Rough figures, taken from calculations and perturbed at random

With approximate r2SCAN, we obtain for interstitial tantalum diffusion in SiGe [F-43m] (ordered zinc-blende, charge +1, unpaired electrons: 2) a migration enthalpy (in all three dimensions) of 2.42 eV.
Calculations on vacancy-mediated F_O (V_O partner) in charge state +3 in GeO2 (rutile) with approximate r2SCAN (remark: The guest and the vacancy have formal charges of one sign, so they may repel, and be kept together only by the definition) yield a rate-limiting migration barrier (along [0 0 1]) of 1.38 eV.
Calculations on migration of interstitial P in ZnO [P63mc] (wurtzite, charge +3) with approximate r2SCAN (remark: In r2SCAN a form with the displaced host atom further from the guest, or the host further rearranged, lies up to 0.3 eV below the lowest compact form; At the lowest form or the saddle a carrier is only weakly bound, and spreads over much of the supercell) yield a migration enthalpy (within the (0 0 1) plane) of 0.96 eV.
With approximate r2SCAN, we obtain for interstitial Si diffusion in AlN [P63mc] (wurtzite, charge +4) (remark: r2SCAN's barrier changed by +0.40 eV from the smaller supercell to the larger, so it may not be converged in the cell's size) an activation energy for migration (within the (0 0 1) plane) of 2.98 eV.